Estimated by a model fitted to DFT

We ran estimated r²SCAN+rVV10 on tetragonal MoSi$_2$(101) with a rhombohedral SrSn$_2$As$_2$(0001) overlayer and found that its interface separation energy is 1.07 J m⁻². We ran estimated r²SCAN+rVV10 on Os(0001) bonded to TiAl-ended Ti$_3$AlN(111) (antiperovskite type) (remark: this method has passed no lab check, and failed one on pairs that react) and found that its work of interfacial separation per unit area is 5.76 J m⁻². When trigonal Er$_2$O$_2$Se(0001) with a tetragonal CuPN$_2$(110) overlayer is calculated with estimated r²SCAN+rVV10, the interface separation energy is 1.63 J m⁻². When rhombohedral Ba$_3$As$_2$O$_8$(01$\bar{1}$2) with an orthorhombic Pd$_2$B(101) overlayer is calculated with estimated r²SCAN+rVV10 (remark: this method failed a lab check: work of separation), the interface separation energy is 0.63 J m⁻². When orthorhombic Ag$_2$SiO$_3$(011) with a cubic InTe(110) overlayer is calculated with estimated r²SCAN+rVV10 (remark: this method failed a lab check: work of separation), the interface separation energy is 1.42 J m⁻². We ran estimated r²SCAN+rVV10 on Pm-3m MgAg(111) on Cmcm InI(111) (remark: this method failed a lab check: work of separation) and found that its interface separation energy is 0.84 J m⁻². We ran estimated r²SCAN+rVV10 on Mg(0001) bonded to RuSi(110) (caesium chloride type) (remark: this method has passed no lab check, and failed one on pairs that react) and found that its work of interfacial separation per unit area is 2.26 J m⁻². When W(100) (Im$\bar{3}$m) with a cubic Bi$_2$Ru$_2$O$_7$(100) overlayer is calculated with estimated r²SCAN+rVV10, the interface separation energy is 4.54 J m⁻².